Formula & Method & Remark & Static dielectric constant \\
\hline
glassy N$_{46}$Si$_{54}$ (ρ = 2.714 g/cm³) & ML-DFT-r2SCAN & a learned potential made the glass & 10.6 \\